crystal, symmetry, case, theory, remark, result
trigonal Hg2Sb3(BF4)4F9, P3, -, ML-DD-r2SCANH with spin-orbit coupling, -, estimated band-gap energy 6.9 eV
β-AlGa0.75In0.25O3/β-Al0.75In0.5Ga0.75O3 grown on β-AlGaO3(010), -, -, an ML model of a dielectric-dependent hybrid+SOC, this method failed a lab check, barrier height for holes going from the first layer to the second layer -0.2 eV
amorphous Y0.6Al0.4O1.09N0.27 on GaN, -, -, ML-r2SCAN with hybrid band edges, a learned potential made the glass; this method failed a lab check, barrier height for electrons going from the semiconductor to the insulator 1.5 eV
hexagonal tantalum telluride Ta3Te5, P6_3/mmc, -, ML-r2SCAN+rVV10, -, ħω_p 1.7 eV
Ba3Co2TeO9, P63/mmc, "(10-10) surface, from the bulk band edges", ML-HSE, -, ionization potential 5.4 eV
monoclinic V-Rh-Ba compound V3Rh4Ba4, Pm, -, ML-r²SCAN, -, formation enthalpy -0.2 eV/atom
Mg8HgCd3Sn4S16, Cm, -, ML-r2SCANh, -, estimated band-gap energy 2.1 eV
amorphous Al50W20In20Ga10 oxide, -, -, ML-r2SCAN+rVV10, a learned potential made the glass, material density 5.1 g/cm3
Sn0.0625Ge0.9375/silicon grown on Si(001), -, -, ML-HSE06+SOC, this method failed a lab check, barrier height for electrons going from the first layer to the second layer -0.3 eV
tetragonal rubidium tetraperoxotantalate, I-42m, -, ML-r²SCAN, -, high-frequency dielectric constant 2.6
non-crystalline 47.1La2O3·52.9SnO2, -, -, ML-r2SCAN+rVV10, a learned potential made the glass, Young's modulus (Y) 88 GPa
half-Heusler ZrRhBi, -, -, ML-r²SCAN, -, high-frequency dielectric constant ε_∞ (r2SCAN) 17